{"compound": "β-AlGaO3/β-Ga2O3 on β-Al0.5Ga1.5O3(010)", "method": "an ML model of a dielectric-dependent hybrid + SOC", "remark": "this method failed a lab check", "Ev(β-AlGaO₃) - Ev(β-Ga₂O₃) [eV]": 0.0}